At the ML-DFT (r2SCAN) level, the neutral point defect Vac_Nb in TiNb7GePd4 [Pm, #6] (Nb-rich) shows a defect formation energy of 1.85 eV. According to ML-r²SCAN+rVV10, Sr3P4(010)/Ag3PS4(010) (remark: this method failed a lab check) has a W_sep of 0.84 J m⁻². According to ML-r²SCAN+rVV10 with HSE06 band edges, the ZnIn2Se4(100)/BaMg2Bi2(0001) heterojunction has a valence-band offset (ZnIn2Se4 minus BaMg2Bi2) of -1.99 eV. At the ML-r²SCAN+rVV10 with HSE06 band edges level, Fm-3m KCl(100) on R-3m Bi2Se3(0001) shows a valence-band offset (KCl minus Bi2Se3) of -1.51 eV.